Surrogate-model predictions

ceria (CeO2), silicon at a cerium site paired with an extra, interstitial nickel atom | ML-predicted HSE06 | binding energy (positive if they attract) (between neutral defects): 1.18 eV
fluorite-type CoSi2, substitutional B on the Co sublattice diffusing with a Co vacancy | surrogate r2SCAN | migration barrier: 2.44 eV
diamond-cubic Ge (Fd-3m), cobalt atom at an interstitial site paired with a chromium interstitial | surrogate HSE06 | energy gain upon Co_i(+1) + Cr_i(0) → Co_i–Cr_i(+1): 0.47 eV
bixbyite In2O3 (Ia-3), complex of S occupying one O site and S substituting for O at nearest-neighbour separation | ML-estimated HSE06 (remark: shallow levels aren't counted) | transition level below conduction band (+6/+4): 2.17 eV
InGaZnO4 (P2/m), As on Zn's site next to interstitial K, an ordered alloy | ML-estimated HSE06 (remark: shallow levels aren't counted) | E_C − ε(+4/+2): 1.59 eV
bulk 2H-MoS2, K interstitial beside substitutional Si on the S sublattice | surrogate HSE06 | neutral-state association energy: 1.29 eV
α-quartz SiO2, S on the O sublattice directly beside a single Cd atom replacing Si | surrogate HSE06 | binding energy when E_F lies at mid-gap: 1.25 eV
CuAu-I ordered InGaAs2 (P-4m2), nearest-neighbor pair of a missing indium atom and nickel replacing a gallium atom, an ordered alloy | ML-estimated HSE06 | neutral complex dissociation energy: 0.54 eV
ZnO, Sc_i^+3, wurtzite | ML-r2SCAN | migration barrier: 1.12 eV
zinc-blende GaP, complex of Ca replacing a Ga atom and Ca replacing a Ga atom | surrogate HSE06 | charge-conserving binding energy for Ca_Ga(-1) + Ca_Ga(-1) + 2 h⁺ → Ca_Ga–Ca_Ga(0): 0.01 eV
monoclinic ZrO2 (P21/c), nearest-neighbor pair of interstitial Mn and Hf replacing a Zr atom | surrogate HSE06 (remark: shallow levels aren't counted) | 0/-1 level, VBM-referenced: 4.54 eV
wurtzite AlN, Te_N-V_N pair in the +2 charge state | estimated HSE06 | energy barrier for diffusion (excluding formation): 4.7 eV